## orthorhombic Be1 Hg1 Se2 (space group No. 33), Br_Se defect
ML-HSE06 results
remark: further charges may be stable
E_c − ε(1+/0): 0.02 eV

## Y3Sc2Ge3 (space group Cmcm)
ML-r2SCAN results
C12: 49 GPa

## tetragonal Co1 P2 Sn1 (space group No. 115)
ML-r2SCAN results
mean acoustic wave velocity: 3.29 km/s

## SrCuNiF6 (space group P-31c)
ML-r2SCAN results
effective mass of conduction electrons within the a–b plane: 27.4 m_e

## monoclinic C1 Sn3 Ti5 (space group No. 8)
ML-r2SCAN results
C13: 60 GPa

## rhombohedral F2 H6 N3 P1 (space group No. 155)
ML-r²SCAN+rVV10 results
hole DOS effective mass: 5.3 m_e

## SrRuCuGe2 (space group I-4m2)
ML-r2SCAN results
V/N: 19.0 A^3/atom

## rhombohedral K2 O15 P1 Rb1 Si1 Te3 (space group No. 166)
ML-r²SCAN with spin–orbit coupling results
CB spin-splitting coefficient α: 0.0000 eV Å

## cubic N1 Ni2 Ta4 (space group No. 227)
ML-r2SCAN results
remark: probably metallic, and in good metals electrons carry most of the heat
amorphous limit of the lattice thermal conductivity: 1.10 W/(m K)

## rhombohedral Al5 Ti4 (space group No. 146)
ML-r2SCAN results
density: 3.73 g/cm³

## orthorhombic Ba4 Fe1 Mn1 O8 (space group No. 65)
ML-r²SCAN+U and HSE06 results
lattice contribution to the permittivity ε_latt: 16.6

## monoclinic Ga2 S2 Te1 (space group No. 9)
ML-DD-r²SCANH with spin-orbit coupling results
DD-r²SCANH direct–fundamental gap difference E_g,dir − E_g: 0.020 eV

## monoclinic Ra6 S3 Se2 Te1 (space group No. 12), at 300 K
ML-r²SCAN+rVV10 results
percent of lattice heat conduction due to interband phonon tunneling: 4.7

## Na2Zr(NH2)6 (space group R-3c)
ML-r2SCAN results
lattice contribution to the permittivity ε_latt: 8.2

## orthorhombic As12 B6 Ba12 O13 Pb6 (space group No. 74)
ML-r2SCAN results
refractive index anisotropy (Δn): 0.441

## triclinic In18 Mo4 O44 Zn1 (space group No. 1)
ML-r²SCAN+U and HSE06 results
largest thin-film piezoelectric coefficient e_31,f: 1.12 C/m²